ML-r²SCAN predicts that cobalt dissolved at low concentration in Ru (No. 194) has a solution enthalpy referenced to the pure solute element of 0.6 eV.